crystal  method  remark  Φ_Bn [eV]
GaN(0001̄)/ZrCr₂ interface  ML-r2SCAN with HSE06 band edges  this method failed a lab check  0.8
Ge(111)/YIr₂ interface  ML-r2SCAN with HSE06 band edges  this method failed a lab check  0.5
β-Ga₂O₃(010)/Pd₂B interface  ML-r2SCAN with HSE06 band edges  this method failed a lab check  0.6
PdGa5 on GaSb(110)  ML-r2SCAN with HSE06 band edges  this method failed a lab check  0.5
IrSn on ZnO(000-1)  ML-r2SCAN with HSE06 band edges  this method failed a lab check  0.3
6H-SiC(0001)/Ta₂Co interface  ML-r2SCAN with HSE06 band edges  this method failed a lab check  0.9
YPd3 on α-Ga2O3(0001)  ML-r2SCAN with HSE06 band edges  this method failed a lab check  0.5
Ga₂AsSb(001)/NbGa₃ interface  ML-r2SCAN with HSE06 band edges  this method failed a lab check  0.1
N-terminated diamond(111)/Ru interface  ML-r2SCAN with HSE06 band edges  this method failed a lab check  2.1
ScNi2 on GaSb(001)  ML-r2SCAN with HSE06 band edges  this method failed a lab check  0.2
Si(111)/TaRu interface  ML-r2SCAN with HSE06 band edges  this method failed a lab check  0.5
β-Ga₂O₃(001)/Sr interface  ML-r2SCAN with HSE06 band edges  this method failed a lab check  -0.1
Si(001)/LaPb₃ interface  ML-r2SCAN with HSE06 band edges  this method failed a lab check  0.2
AlGaN₂(0001)/Ti₂Pd₃ interface  ML-r2SCAN with HSE06 band edges  this method failed a lab check  1.3
β-Ga₂O₃(100)/Zr₃Ir interface  ML-r2SCAN with HSE06 band edges  this method failed a lab check  0.1
CdSe(0001)/NbPt₂ interface  ML-r2SCAN with HSE06 band edges  this method failed a lab check  -0.3
TiRh3 on 4H-SiC(000-1)  ML-r2SCAN with HSE06 band edges  this method failed a lab check  1.3
α-Ga₂O₃(0001)/TiNi interface  ML-r2SCAN with HSE06 band edges  this method failed a lab check  0.0
Ga₂AsP(110)/ScPt interface  ML-r2SCAN with HSE06 band edges  this method failed a lab check  0.9
H-terminated diamond(110)/Ti₂AlC interface  ML-r2SCAN with HSE06 band edges  this method failed a lab check  4.9
AlGaN₂(0001)/IrGa interface  ML-r2SCAN with HSE06 band edges  this method failed a lab check  1.7
Ge(001)/NbCr₂ interface  ML-r2SCAN with HSE06 band edges  this method failed a lab check  0.5
ZnTe(001)/ZrNi₂Si₂ interface  ML-r2SCAN with HSE06 band edges  this method failed a lab check  1.4
6H-SiC(0001)/Nb₅Si₃ interface  ML-r2SCAN with HSE06 band edges  this method failed a lab check  1.0